Estimated by a model fitted to DFT

Calculations on a complex of a Nb atom occupying a Ga site and a Cr atom at an interstitial site in wurtzite GaN with estimated HSE06 yield an association energy for Nb_Ga(+1) + Cr_i(+1) → Nb_Ga–Cr_i(+2) of 0.36 eV. Calculations on Hf in place of one Ga atom paired with substitutional Mo on the Ga sublattice in β-Ga2O3 with surrogate HSE06 (remark: shallow levels aren't counted) yield a transition level above valence band (+2/+1) of 2.75 eV.